A fitted model's guesses for materials that may not exist (not simulated directly).

film of ReO3-type ScF<sub>3</sub>(100) on cubic NaCl(100)
functional: ML-r²SCAN+rVV10
remark: this method failed a lab check
work of separation: 0.49 J/m²

film of hexagonal Nd(0001) on B2 DyCd(110), fit 2
functional: ML-r²SCAN+rVV10
remark: this method failed a lab check
work of separation: 2.06 J/m²

Fd-3m Si(100) on Fm-3m HfN(100)
functional: ML-r²SCAN+rVV10
remark: this method failed a lab check
work of separation: 2.21 J/m²

P-3m1 PtTe2(0001) on Pm-3m ScAl3(100)
functional: ML-r²SCAN+rVV10
remark: this method failed a lab check
work of separation: 1.13 J/m²

film of cubic PbF<sub>2</sub>(111) on orthorhombic Mo<sub>2</sub>C(101)
functional: ML-r²SCAN+rVV10
remark: this method failed a lab check
work of separation: 1.50 J/m²

film of orthorhombic Ni<sub>2</sub>Si(101) on Ca<sub>3</sub>Sc<sub>2</sub>O<sub>7</sub>(100) [Cmc2<sub>1</sub>]
functional: ML-r²SCAN+rVV10
remark: this method failed a lab check
work of separation: 1.86 J/m²

Pm-3m LaCd(110) on P63/mmc MoTe2(0001), fit 2
functional: ML-r²SCAN+rVV10
remark: this method failed a lab check
work of separation: 0.87 J/m²

film of NaCl-type HoS(100) on cubic GaAs(110)
functional: ML-r²SCAN+rVV10
remark: this method failed a lab check
work of separation: 1.20 J/m²

Fm-3m ScS(100) on F-43m ZnSe(111)A, fit 3
functional: ML-r²SCAN+rVV10
remark: this method failed a lab check
work of separation: 0.73 J/m²

film of tetragonal Ga<sub>2</sub>AsP(100) [zincblende (110)] on cubic CdTe(110)
functional: ML-r²SCAN+rVV10
remark: this method failed a lab check
work of separation: 0.46 J/m²

film of CsCl-type PrMg(100) on tetragonal BaSrTi<sub>2</sub>O<sub>6</sub>(110) [perovskite (100)]
functional: ML-r²SCAN+rVV10
remark: this method failed a lab check
work of separation: 3.24 J/m²

Pnma LaLuO3(001) on Fm-3m Co2MnSi(111)
functional: ML-r²SCAN+rVV10
remark: this method failed a lab check
work of separation: 2.35 J/m²

film of face-centered cubic Au(110) on cubic GaN(110)
functional: ML-r²SCAN+rVV10
remark: this method failed a lab check
work of separation: 1.52 J/m²

F-43m ZnS(110) on P-1 In4Sn3O12(100)
functional: ML-r²SCAN+rVV10
remark: this method failed a lab check
work of separation: 0.94 J/m²

film of monoclinic AlGa<sub>3</sub>N<sub>4</sub>(010) [wurtzite (11-20)] on TiO<sub>2</sub>(112) [I4<sub>1</sub>/amd]
functional: ML-r²SCAN+rVV10
remark: this method failed a lab check
work of separation: 2.09 J/m²

Fm-3m NbN(100) on P63mc InN(10-10)
functional: ML-r²SCAN+rVV10
remark: this method failed a lab check
work of separation: 2.03 J/m²